Estimated by a model fitted to DFT

According to estimated HSE06, the Li$_{Zr}$–Ti$_{Hf}$ pair in HfZrO$_4$ in Pc (chemically ordered alloy) has a binding energy (energy cost of separating the pair) for (Li$_{Zr}$-Ti$_{Hf}$)$^{2+}$ formed from Li$_{Zr}^{1+}$ + Ti$_{Hf}^{1+}$ of 0.35 eV. According to ML-predicted HSE06, the In$_{W}$–Si$_{Se}$ pair in 2H-WSe$_2$ in P6$_3$/mmc (remark: shallow levels aren't counted) has an E(3-/2-) - E$_{VBM}$ of 1.36 eV. At the surrogate HSE06 level, the Mo$_{Si}$–H$_{i}$ pair in sinoite (Si$_2$N$_2$O) (remark: shallow levels aren't counted) shows an E(3-/2-) - E$_{VBM}$ of 6.5 eV. At the ML-HSE06 level, the Cl$_{C}$–S$_{C}$ pair in 4H-SiC shows a binding energy (energy cost of separating the pair) for (Cl$_{C}$-S$_{C}$)$^{1+}$ formed from Cl$_{C}^{0}$ + S$_{C}^{1+}$ of 0.85 eV. At the ML-HSE06 level, the As$_{Hf}$–S$_{O}$ pair in baddeleyite-type HfO$_2$ (remark: shallow levels aren't counted) shows an E(1+/3+) - E$_{VBM}$ of 1.7 eV. According to ML-predicted HSE06, S on N's site next to S on N's site in β-Si3N4 in P63/m has a binding energy (energy cost of separating the pair) for (S$_{N}$-S$_{N}$)$^{2+}$ formed from S$_{N}^{1+}$ + S$_{N}^{1+}$ of -0.56 eV. According to estimated HSE06, the Vac$_{Ce}$–Co$_{i}$ pair in ceria (CeO$_2$) has a binding energy (energy cost of separating the pair) for (Vac$_{Ce}$-Co$_{i}$)$^{2+}$ formed from Vac$_{Ce}^{1-}$ + Co$_{i}^{3+}$ of 3.02 eV. According to ML-HSE06, the Hf$_{Ti}$–Mg$_{Ti}$ pair in anatase TiO$_2$ in I4$_1$/amd (remark: shallow levels aren't counted) has an E(2-/0) - E$_{VBM}$ of 1.15 eV. At the estimated HSE06 level, B migration by the interstitial mechanism in ZnTe in F-43m (zinc-blende, charge 0) shows a migration barrier of 0.84 eV. According to ML-estimated HSE06, the B$_{Mg}$–Mn$_{Mg}$ pair in rock salt MgO has a binding energy (energy cost of separating the pair) for E$_F$ at the CBM of 1.41 eV. According to surrogate HSE06, a vacancy of N next to interstitial O in wurtzite GaN in P63mc has a binding energy (energy cost of separating the pair) for (Vac$_{N}$-O$_{i}$)$^{1+}$ formed from Vac$_{N}^{1+}$ + O$_{i}^{0}$ of 1.78 eV. At the ML-predicted HSE06 level, the Li$_{B}$–Vac$_{B}$ pair in BN in F$\bar{4}$3m shows a binding energy (energy cost of separating the pair) for (Li$_{B}$-Vac$_{B}$)$^{1-}$ formed from Li$_{B}^{1-}$ + Vac$_{B}^{0}$ of 1.83 eV. At the ML-estimated HSE06 level, the C$_{O}$–N$_{i}$ pair in bixbyite In$_2$O$_3$ in Ia$\bar{3}$ shows a binding energy (energy cost of separating the pair) for (C$_{O}$-N$_{i}$)$^{5+}$ formed from C$_{O}^{4+}$ + N$_{i}^{1+}$ of 2.17 eV. According to surrogate HSE06, Ta on Ga's site next to interstitial O in zinc-blende GaAs in F-43m has a binding energy (energy cost of separating the pair) for (Ta$_{Ga}$-O$_{i}$)$^{2+}$ formed from Ta$_{Ga}^{2+}$ + O$_{i}^{0}$ of 0.27 eV. At the ML-predicted HSE06 level, the Cu$_{i}$–Fe$_{i}$ pair in β-Ga$_2$O$_3$ shows a binding energy (energy cost of separating the pair) for neutral defects of 0.38 eV. According to ML-HSE06, the Pd$_{C}$–Pt$_{C}$ pair in diamond (C) has a binding energy (energy cost of separating the pair) for (Pd$_{C}$-Pt$_{C}$)$^{0}$ formed from Pd$_{C}^{0}$ + Pt$_{C}^{0}$ of 3.89 eV.